Estimates from a network trained on simulations.

## NiPtS4 [P2/m]
ML-r2SCAN+rVV10 results
electronic density of states at the Fermi level N(E_F): 0.15 per eV per atom